Surrogate-model predictions

According to ML-predicted r²SCAN+rVV10, the interface between Fe(110) and δ-MoN-structured MoN(10−11) (remark: this method has passed no lab check, and failed one on pairs that react) has a work of separation of 4 J/m2.

According to ML-predicted r²SCAN+rVV10, the NaI(100) [Fm-3m]/Na$_{2}$HgO$_{2}$(110) [I4/mmm] interface has a work of separation of 0.33 J/m2.

At the ML-predicted r²SCAN+rVV10 level, Pnma Cs2S(001) on Pnma SrCaSn(001) shows a work of separation of 0.94 J/m2.

At the ML-predicted r²SCAN+rVV10 level, the SnO$_{2}$(100) [P4$_{2}$/mnm]/SrSe(100) [Fm-3m] interface shows a work of separation of 0.58 J/m2.

At the ML-predicted r²SCAN+rVV10 level, the NiTe$_{2}$(0001) [P-3m1]/MgCN$_{2}$(01-12) [R-3m] interface (remark: this method failed a lab check: work of separation) shows a work of separation of 0.35 J/m2.

At the ML-predicted r²SCAN+rVV10 level, Fm-3m YH2(111) on R-3m GeSb2Te4(0001) (remark: this method failed a lab check: work of separation) shows a work of separation of 1.02 J/m2.

At the ML-predicted r²SCAN+rVV10 level, Fm-3m NiSi2(110) on Fd-3m HfMo2(110) shows a work of separation of 4.22 J/m2.

According to ML-predicted r²SCAN+rVV10, the ZrGe$_{2}$(010) [Cmcm]/SmSI(0001) [R-3m] interface (remark: this method failed a lab check: work of separation) has a work of separation of 0.71 J/m2.

At the ML-predicted r²SCAN+rVV10 level, the ZrN(100) [Fm-3m]/Tc(0001) [P6$_{3}$/mmc] interface shows a work of separation of 3.19 J/m2.

According to ML-predicted r²SCAN+rVV10, Pm-3m TiRu(100) on Pm-3m VIr3(100) has a work of separation of 5.91 J/m2.

According to ML-predicted r²SCAN+rVV10, the Ti$_{3}$Ge(101) [I-4]/Pd$_{2}$B(101) [Pnnm] interface has a work of separation of 3.6 J/m2.

At the ML-predicted r²SCAN+rVV10 level, the LiPd(0001) [P-6m2]/TiSi(210) [Pnma] interface shows a work of separation of 3.02 J/m2.

At the ML-predicted r²SCAN+rVV10 level, the Ti$_{8}$C$_{5}$(01-12) [R-3m]/MgSe(100) [Fm-3m] interface (remark: this method failed a lab check: work of separation) shows a work of separation of 1.07 J/m2.

According to ML-predicted r²SCAN+rVV10, the SrSn(001) [Cmcm]/Co$_{2}$AlSi$_{2}$(11-20) [P-3m1] interface has a work of separation of 1.62 J/m2.

According to ML-predicted r²SCAN+rVV10, the AgI(100) [F-43m]/HfO$_{2}$(11-1) [P2$_{1}$/c] interface has a work of separation of 0.38 J/m2.

At the ML-predicted r²SCAN+rVV10 level, the Fe$_{2}$B(101) [I4/mcm]/Ba$_{2}$ZrS$_{4}$(001) [I4/mmm] interface (remark: this method failed a lab check: work of separation) shows a work of separation of 0.92 J/m2.